# ML estimates for materials that may not exist

Within ML-DFT-HSE06, trigonal SrY2O6 [P-31m, No. 162] is found to have an electronic polarisability of 13.8 Å³ per formula unit.
Ba2CuWO6 [P1] was studied in ML-DFT-r2SCAN, where its electronic polarisability equals 18.6 Å³ per formula unit.